Surrogate-model predictions

ML-estimated r2SCAN+rVV10 gives YAg(100) (Pm-3m) deposited on Pd7Se4(100) (P21212) a work per unit area to separate the interface into two free surfaces of 4.23 J m-2.

ML-estimated r2SCAN+rVV10 predicts that P-4m2 InGaSb2(001) [zincblende (100)] on I-42d CuAlTe2(001) has a work per unit area to separate the interface into two free surfaces of 1.07 J m-2.

ML-estimated r2SCAN+rVV10 predicts that Pm-3m Pd3Sn(100) on Fm-3m Rb2Se(111) (remark: this method failed a lab check: work of separation) has a work per unit area to separate the interface into two free surfaces of 0.9 J m-2.

ML-estimated r2SCAN+rVV10 gives NbC(100) (Fm-3m) deposited on MgF2(110) (P42/mnm) (remark: this method failed a lab check: work of separation) a work per unit area to separate the interface into two free surfaces of 0.8 J m-2.

ML-estimated r2SCAN+rVV10 predicts that I4/mmm MoSi2(001) on R-3m RbSmSe2(10-11) (remark: this method failed a lab check: work of separation) has a work per unit area to separate the interface into two free surfaces of 0.61 J m-2.

ML-estimated r2SCAN+rVV10 gives CoSn(0001) (P6/mmm) deposited on Ir(100) (Fm-3m) a work per unit area to separate the interface into two free surfaces of 5.15 J m-2.

ML-estimated r2SCAN+rVV10 predicts that GaSe(0001) (P63/mmc) deposited on Cs2HgO2(101) (I4/mmm) has a work per unit area to separate the interface into two free surfaces of 0.16 J m-2.

ML-estimated r2SCAN+rVV10 gives HoAs(100) (Fm-3m) deposited on V(100) (Im-3m) a work per unit area to separate the interface into two free surfaces of 2.74 J m-2.